Machine-learning estimates, not calculations

1. Pm-3m CsPbCl3 (100) with a C2/m CoGe (001) overlayer: ML-r2SCAN+rVV10 (remark: this method failed a lab check: work of separation) W_sep 1.3 J m-2
2. Cu3Au(111) on BN(110) (zinc blende structure): ML-r2SCAN+rVV10 (remark: this method failed its lab check) W_sep 1.1 J m-2
3. P6_3/mmc Hf (10-11) with a P6_3/mmc Ti3SiC2 (10-12) overlayer: ML-r2SCAN+rVV10 W_sep 4.1 J m-2
4. Fm-3m Pd (110) with a P2_1/m Pt6Si5 (001) overlayer: ML-r2SCAN+rVV10 W_sep 4.3 J m-2